Calculated results with some random noise added

According to approximate HSE06, Mg on Al's site next to Zn on Al's site in wurtzite AlN [P63mc] has a pair binding energy (E<sub>F</sub> = E<sub>v</sub> + E<sub>g</sub>/2, > 0 is attractive) of -0.29 eV.
At the approximate HSE06 level, the (Hf<sub>Si</sub>–Mg<sub>Si</sub>) defect complex in α-quartz SiO<sub>2</sub> shows a pair binding energy (Hf<sub>Si</sub>[0] + Mg<sub>Si</sub>[-2] → (Hf<sub>Si</sub>-Mg<sub>Si</sub>)[-2], > 0 is attractive) of 0.25 eV.